Rough figures, taken from calculations and perturbed at random.

For the electron barrier for ZnO(0001) with a Ti2N overlayer (remark: this method failed its lab check), the approximate r2SCAN with HSE06 band edges value is about -0.84 eV.
Approximate r2SCAN with HSE06 band edges predicts the electron barrier for AlGaN2(10-10) with a ScGa overlayer (remark: this method failed its lab check) to be about 1.70 eV.
The predicted electron barrier for Si(100) with a NiP overlayer (remark: this method failed its lab check), using approximate r2SCAN with HSE06 band edges, is 0.6 eV.
With approximate r2SCAN+rVV10 with HSE06 band edges, the electron barrier for a film of Ru2Si(001) on SrTiN2(001) (remark: this method failed a lab check: a barrier's change between two metals on one substrate) is about -0.3 eV.
Turning to InGaAs2 with an a-Y0.7Si0.3ON0.43 overlayer (remark: a learned potential made the glass; this method failed its lab check), the approximate r2SCAN with hybrid band edges electron barrier amounts to 2.33 eV.
The table lists the approximate r2SCAN with HSE06 band edges electron barrier for V3Ge on Ge(111) as 0.18 eV.
Within the approximate r2SCAN with HSE06 band edges approximation, the electron barrier for InGaP2(110) with a CoAl overlayer (remark: this method failed a lab check: a barrier's change between two contacts on one III–V crystal; this method failed a lab check: a barrier's change between two nitrides or other such compounds on Si or Ge) takes the value about 0.48 eV.
